Rough figures, taken from calculations and perturbed at random.

The value we adopt for the approximate HSE06 binding energy for Al$_{Si}^{0}$ + B$_{Si}^{+1}$ -> (Al$_{Si}$-B$_{Si}$)$^{+1}$ (positive means attraction) of a B-for-Si substitution next to an Al-for-Si substitution (BSi–AlSi) in alpha-quartz silica (remark: the host may rearrange around Al_Si–B_Si(+1)) is about 1.73 eV.
In the approximate HSE06 description of the C interstitial next to a substitutional Al dopant (C$_{i}$–Al$_{Si}$) in c-silicon (remark: Al_Si–C_i(+1) can rearrange into a lower defect; Al_Si–C_i can rearrange into a lower defect), the binding energy for E$_{F}$ at the VBM (positive means attraction) is about 0.91 eV.
For the binding energy for Sc$_{Zr}^{0}$ + F$_{i}^{0}$ -> (Sc$_{Zr}$-F$_{i}$)$^{0}$ (positive means attraction) for Sc on Zr's site next to interstitial F in monoclinic ZrO2 (P21/c) (remark: Sc_Zr–F_i(0) can rearrange into a lower defect; the host may rearrange around Sc_Zr–F_i(0); Sc_Zr–F_i can rearrange into a lower defect; the host may rearrange around F_i(0); F_i can rearrange into a lower defect), the approximate r²SCAN value is 0.73 eV.
The binding energy for Ca$_{Al}^{+1}$ + Ca$_{Al}^{+1}$ -> (Ca$_{Al}$-Ca$_{Al}$)$^{+2}$ (positive means attraction) obtained with approximate HSE06 for a Ca-for-Al substitution next to a Ca-for-Al substitution (CaAl–CaAl) in wurtzite aluminum nitride (P6$_{3}$mc, No. 186) is -0.21 eV.
